Formula; Space group; Functional; Phonon-limited resistivity at 300 K [μΩ cm]
Bi2 Cr1 S4; C2/m; ML-r²SCAN; 136